ML estimates for possibly hypothetical materials:

interface of InGaAs (In fraction 0.375) with InAlP (In fraction 0.5) (substrate: InP(110)) by ML-HSE06+SOC (remark: this method failed a lab check) -> conduction band discontinuity ΔE_c (positive if higher in In0.5Al0.5P) 0.6 eV